Surrogate-model predictions

orthorhombic Ta₅B₆(010)/fcc Pt(111) stack | estimated r2SCAN+rVV10 | work of separation W_sep 5.76 J/m²
tetragonal AgLaOS(001)/orthorhombic FeP₂(101) stack | estimated r2SCAN+rVV10 | work of separation W_sep 1.6 J/m²
Pm-3m TmIn3(100) on Fm-3m Co2FeSi(100) | estimated r2SCAN+rVV10 | work of separation W_sep 3.25 J/m²
CrB-type TaB(010)/CdSb-type ZnAs(100) stack | estimated r2SCAN+rVV10 (remark: this method failed a lab check: work of separation) | work of separation W_sep 3.03 J/m²